Estimates for ideal, clean interfaces

hexagonal Cr2AlC (10-10) on hexagonal Ru (10-10) by ML-predicted r2SCAN+rVV10 => work of separation 3.7 J/m²
tetragonal ZnF2 (100) on wurtz-stannite Cu2ZnSiS4 (010) by ML-predicted r2SCAN+rVV10 => work of separation 0.4 J/m²
Cmce Ba5Sb4(100) on P-4m2 InGaSb2(001) [zincblende (100)] by ML-predicted r2SCAN+rVV10 => work of separation 1 J/m²
cubic Pd3Sn (100) on tetragonal LaCuOS (102) by ML-predicted r2SCAN+rVV10 (remark: this method failed a lab check: work of separation) => work of separation 1.7 J/m²
hexagonal Pd2Ge (10-10) on fcc Al (111) by ML-predicted r2SCAN+rVV10 => work of separation 3 J/m²
hexagonal Nd (0001) on monoclinic Y2Si2O7 (110) by ML-predicted r2SCAN+rVV10 (remark: this method failed a lab check: work of separation) => work of separation 1.1 J/m²
P-31m Ta2N(0001) on Pm-3m YbHg(111) by ML-predicted r2SCAN+rVV10 => work of separation 2.8 J/m²
tetragonal Mo2B (211) on hcp Os (0001) by ML-predicted r2SCAN+rVV10 => work of separation 5.7 J/m²
rhombohedral CsICl2 (01-12) on hexagonal GaN (0001)A by ML-predicted r2SCAN+rVV10 => work of separation 1 J/m²
rock-salt ThSe (100) on orthorhombic TiGe2 (001) by ML-predicted r2SCAN+rVV10 => work of separation 1.9 J/m²
tetragonal Cr5B3 (112) on wurtz-stannite Cu2HgSiS4 (010) by ML-predicted r2SCAN+rVV10 (remark: this method failed a lab check: work of separation) => work of separation 2.4 J/m²
Pt3Sn (111)/IrO2 (100) interface by ML-predicted r2SCAN+rVV10 (remark: this method has passed no lab check, and failed one on pairs that react) => work of separation 2.3 J/m²
Ce (001)/YF3 (001) interface by ML-predicted r2SCAN+rVV10 (remark: this method failed a lab check: a work of adhesion's change between two substrates) => work of separation 1.3 J/m²
kesterite Cu2ZnSnS4 (100) on scheelite-type CaZnF4 (001) by ML-predicted r2SCAN+rVV10 => work of separation 0.5 J/m²
tetragonal Zr3GeO8 (001) on tetragonal Sr4P2O (001) by ML-predicted r2SCAN+rVV10 => work of separation 1.3 J/m²
tetragonal TaTe4 (100) on monoclinic Ta2Te3 (20-1) by ML-predicted r2SCAN+rVV10 => work of separation 0.3 J/m²